According to ML-r2SCAN+rVV10, SrPdBi (#216) has a formation energy with spin-orbit coupling of -0.71 eV/atom.